Learned estimates of DFT results for known or invented materials (not calculations):

ML-r²SCAN+rVV10 predicts that Ge₂₄S₄₂Se₁₉Te₁₅ glass (remark: a learned potential made the glass) has a Young modulus of 14.6 GPa.
ML-r²SCAN+rVV10 gives amorphous B60In28Al12 oxide (remark: a learned potential made the glass) a Young modulus of 74 GPa.
ML-r²SCAN+rVV10 predicts that amorphous Te71S21Bi6La2 oxide (remark: a learned potential made the glass) has a Young modulus of 45.1 GPa.
ML-r²SCAN+rVV10 gives Si₀.₅₃B₀.₃₇Na₀.₁O₁.₆₆₅ glass (remark: a learned potential made the glass) a Young modulus of 44.5 GPa.
ML-r2SCAN predicts that amorphous Fe60Co28Al12 (remark: a learned potential made the glass; the modulus is about 15% above a fully relaxed glass's) has a Young modulus of 152 GPa.
ML-r²SCAN+rVV10 gives Sc₀.₆₆Nb₀.₁₉Si₀.₁₅O₁.₇₆₅ glass (remark: a learned potential made the glass) a Young modulus of 115 GPa.
ML-r²SCAN+rVV10 gives amorphous Pt oxynitride with 26% N (remark: a learned potential made the glass) a Young modulus of 90 GPa.
ML-r²SCAN+rVV10 predicts that La₀.₉₂Y₀.₀₈O₁.₅ glass (remark: a learned potential made the glass) has a Young modulus of 77 GPa.
ML-r²SCAN+rVV10 predicts that C₆₀H₁₅Ti₂₅ glass (density 2.574 g/cm³) (remark: a learned potential made the glass) has a Young modulus of 287 GPa.
ML-r²SCAN+rVV10 gives Sb₁₄Se₅₄Te₂₂Zr₁₀ glass (remark: a learned potential made the glass) a Young modulus of 21.5 GPa.
ML-r²SCAN+rVV10 predicts that Si₀.₆₃Ta₀.₂₅Hf₀.₁₂O₂.₁₂₅ glass (remark: a learned potential made the glass) has a Young modulus of 69 GPa.
ML-r²SCAN+rVV10 predicts that Zr₀.₅₅Hf₀.₃Al₀.₁₅OxNy glass (N/(N+O) = 0.5) (remark: a learned potential made the glass) has a Young modulus of 155 GPa.